Estimated by a model fitted to DFT

Crystal  Functional  Remark  Work of separation [J/m²]
CuZn(110) on TiO2(110) (brookite structure)  ML-estimated r2SCAN+rVV10  this method failed a lab check: a work of adhesion's change between two substrates  0.6
hexagonal PbI2 (0001) with an oP10-CrB4 (001) overlayer  ML-estimated r2SCAN+rVV10  this method failed a lab check: work of separation  0.6
hexagonal BN (0001) with a hexagonal Tb (10-10) overlayer  ML-estimated r2SCAN+rVV10  this method failed a lab check: work of separation  0.6
R-3m KTbS2(0001) on P-3m1 CaMg2Sb2(0001)  ML-estimated r2SCAN+rVV10  -  0.3